Compound	Symmetry	System	Theory	Remark	Result
CaBaCl₄	I4₁/a, No. 88	(100) face	ML-r2SCAN+rVV10	-	VBM depth below vacuum 7.6 eV
PbRu₃HfO₁₀	Cmcm, No. 63	-	ML-PBE0	-	electronic dielectric constant 8
Sc₃Au–ZrO₂ interface	-	-	ML-DFT-r2SCAN	a learned potential made the glass; this method failed a lab check	effective workfunction Φ_eff 3.6 eV
CuAu(101) on HfSiO4(101) (zircon structure)	-	-	ML-r2SCAN+rVV10	this method failed a lab check	ideal work of separation 1.0 J m-2
Ta₂CuS₄	P3m1, No. 156	(0001) face	ML-r2SCAN+rVV10	-	surface energy γ 0.5 J m-2
Sc₆As₂O	C2/m, No. 12	(310) face	ML-DFT-r2SCAN	-	work function Φ 3.4 eV
VNi2Ga on ZnO(10-10)	-	-	ML-DFT-r2SCAN	-	interfacial energy 1.0 J m-2
TaSc₂C₂Br	Fmm2, No. 42	(011) face	ML-RPBE	-	DFT-RPBE adsorption energy E_ads of H -0.6 eV
Na2CdGeTe2Se2	C2	Se on Te's site, in the growth that favours it most	ML-r2SCAN+rVV10 with HSE06 band edges	further charges may be stable	defect formation energy at mid-gap 0.0 eV
K2CaSnTe4	I-42m	-	ML-r2SCAN+rVV10	-	G-modulus 10 GPa
LaGeP₂	P1̄, No. 2	-	ML-r2SCAN+rVV10	-	incompressibility 71 GPa
Si₀.₇₁₈₇₅Ge₀.₂₁₈₇₅Sn₀.₀₆₂₅–Ge₀.₃₇₅Si₀.₆₂₅ heterointerface on a (110) GaAs substrate	-	-	ML-HSE06 + spin-orbit coupling	this method failed a lab check	VBM of Si₀.₇₁₈₇₅Ge₀.₂₁₈₇₅Sn₀.₀₆₂₅ relative to Si₀.₆₂₅Ge₀.₃₇₅ 0.0 eV
CoNb3(PO4)6	Pm	-	ML-r2SCAN+U	-	effective hole mass 12 m0
tetragonal Ga₂AsP(100) [zincblende (110)] grown on orthorhombic GeSe(100)	-	-	ML-r2SCAN+rVV10 with HSE06 band edges	-	VBM of Ga₂AsP relative to GeSe 0.0 eV
Zn₀.₆₄W₀.₂₇In₀.₀₉O₁.₅₈ glass	-	-	ML-r2SCAN+rVV10	a learned potential made the glass	formation energy -1.9 eV atom⁻¹
Ti₃S₈	P2/m, No. 10	-	ML-DFT-r2SCAN	-	ρ(300 K) 81 micro-ohm cm
Au₄Sr₂GeSb₃	P4̄m2, No. 115	-	ML-r2SCAN+rVV10	-	estimated band gap 0.0 eV
PdPt₇	Fm3̄m, No. 225	-	ML-DFT-HSE06	-	estimated band gap 0.0 eV
Br solute in Al at 450 K	-	-	ML-DFT-r2SCAN	-	segregation free energy at grain boundaries (ΔF_seg) -1.6 eV
In3GaFe6Cu2Pd12	Amm2	-	ML-DFT-r2SCAN	-	estimated band gap 0.0 eV
YBe₂AgTe₄	I4̄2m, No. 121	Vac_Be defect, at the allowed chemical potentials that minimize its formation energy	ML-r2SCAN+rVV10 with HSE06 band edges	further charges may be stable	defect formation energy at mid-gap 0.0 eV
W₂SeS₃	Pm, No. 6	Mo_W defect	ML-DD-RSH-CAM	further charges may be stable	ε(0/-1) − Ev 1.3 eV
Ni solute in Mo at 450 K	-	-	ML-DFT-r2SCAN	-	segregation free energy at grain boundaries (ΔF_seg) -1.2 eV
Ga₆Ca₂SrC₆	Pnma, No. 62	-	ML-evGW0	-	estimated band gap 1.7 eV